Learned estimates of DFT results for possibly hypothetical materials (not calculations):

We ran ML-r²SCAN with HSE06 band edges on a La-on-Ca antisite defect (La_Ca) in orthorhombic calcium lanthanum sulphide in Pnma (remark: further charges may be stable) and found that its transition level above valence band (+1/0) is 2.5 eV. We ran ML-r²SCAN on tetragonal Co6KSb2 in P4/mmm and found that its shear modulus is 30 GPa. We ran ML-r²SCAN+rVV10 with HSE06 band edges on Sm on Mg's site in Ca5MgTe6 in C2/m (in the growth that favours it most) (remark: further charges may be stable) and found that its formation energy with Fermi level in mid gap is -0.5 eV. When Nb2Fe4AuSn in R-3m is calculated with ML-HSE, the estimated band gap is 0.0 eV. We ran ML-r²SCAN+U on the (11-24) surface of BaCaCoF6 in P-31c (from the bulk band edges) and found that its ionization potential is 6.1 eV. When vacancy-mediated C self-diffusion in cubic germanium carbide in F-43m (ion charge: -3, path: the easiest) is calculated with ML-r²SCAN on a learned potential's paths, the migration barrier is 3.4 eV. When a (112)-oriented orthorhombic Pb4HgIn3Al2Y3 surface in Cmcm is calculated with an ML model of the study of adsorption in HSE06+D4 (starting from r²SCAN's structures), the adsorption energy of O by HSE06+D4 is -1.6 eV. When rhombohedral AuGdS2 in R-3m is calculated with ML-r²SCAN, the formation energy is -1.5 eV/atom. We ran ML-r²SCAN+rVV10 on Pd(111) on CaTiO3(001) (orthorhombic perovskite structure) (remark: this method failed a lab check) and found that its work of separation is 1.1 J/m². We ran ML-r²SCAN with HSE06 band edges on Sn on the Ga site (Sn_Ga) in chalcopyrite Ga0.5Al0.5N (remark: further charges may be stable) and found that its transition level above valence band (+1/0) is 4.1 eV. When tetragonal VKRbO4 in I4mm is calculated with ML-r²SCAN, the estimated band gap is 1.6 eV. When interstitial H in BaSrO2 in R-3m is calculated with an ML model of the study of a defect (r²SCAN, against HSE06's band edges, with one trapped carrier's self-interaction removed) (remark: further charges may be stable), the defect's formation energy in mid-gap, under the growth that favours it is 0.5 eV. We ran ML-r²SCAN+rVV10 on monoclinic PuCeNa2Se4 in P2/m and found that its electron effective mass is 14 m_e. When an orthorhombic CuTe(001) contact on orthorhombic RuSb2(010) is calculated with ML-r²SCAN+rVV10 with HSE06 band edges (remark: this method failed a lab check), the electron barrier is 0.0 eV. We ran ML-r²SCAN with HSE06 band edges on an YZn/BeTe(001) stack (remark: this method failed a lab check) and found that its electron barrier is 1.2 eV. When the cubic CdS(110)/cubic NaCl(100) interface is calculated with ML-r²SCAN+rVV10 with HSE06 band edges, the valence offset (film less substrate) is 1.9 eV. We ran ML-r²SCAN on tetragonal BeZn8 in I4/mmm and found that its formation energy is 0.1 eV/atom. When 1L-MoTe2 on a NiTe2 electrode is calculated with ML-r²SCAN+rVV10 with HSE06 band edges (remark: this method failed a lab check), the electron barrier is 0.7 eV. When N on the O site (N_O) in monoclinic CuSrSbOSe2 in P2_1/m is calculated with ML-r²SCAN with HSE06 band edges (remark: further charges may be stable), the transition level above valence band (0/-1) is 0.0 eV. We ran ML-r²SCAN on amorphous Si66Al19Ca15 oxide (remark: a learned potential made the glass) and found that its static dielectric constant is 5.7. When BaCo2Se3 in Pmc21 (at 300 K) is calculated with ML-r²SCAN+rVV10, the isotopically pure lattice thermal conductivity is 0.7 W/(m K). We ran ML-r²SCAN on tetragonal AuCo2FeN in P4/mmm and found that its plasma frequency is 3.6 eV. When cubic ZnCu6Si in Fm-3m is calculated with ML-r²SCAN, quasi-harmonic to first order, the mean linear thermal expansion at 300 K by r2SCAN is 17 10⁻⁶/K. We ran ML-r²SCAN with HSE06 band edges on a NbB2/Si(111) stack, with segregated C (remark: this method failed a lab check) and found that its electron barrier is 0.5 eV. When hexagonal BeLa3SbS7 in P6_3 is calculated with ML-r²SCAN, the estimated band gap is 1.7 eV. We ran an ML model of the study of a defect (r²SCAN+rVV10, against HSE06's band edges) on a H interstitial (H_i) in monoclinic ordered GeTe0.5Se0.5 in Pm (remark: further charges may be stable) and found that its defect's formation energy in mid-gap, under the growth that favours it is 1.3 eV. When monoclinic Ga4BaAs2 in C2/m is calculated with ML-HSE, the estimated band gap is 0.0 eV. When hexagonal OsBiTi3O10 in P-62m is calculated with ML-r²SCAN, the shear modulus is 82 GPa. We ran ML-r²SCAN+U on monoclinic Pd3FeMn9F27 in P2 and found that its estimated band gap is 0.7 eV. When amorphous Y0.59Hf0.41O0.18N1.02 is calculated with ML-r²SCAN with HSE06's shift (remark: a learned potential made the glass; this method failed a lab check), the estimated Tauc gap is 2.8 eV. We ran ML-r²SCAN on phosphorus in iridium at 400 K and found that its free energy of segregation to grain boundaries is -1.8 eV. We ran ML-r²SCAN on the a-SiO2/a-HfO2 interface with Y–Dy oxide interlayer (cation ratio 75:25) (remark: a learned potential made the glass; this method failed a lab check; the HfO2 is largely crystalline) and found that its threshold shift is -0.39 V.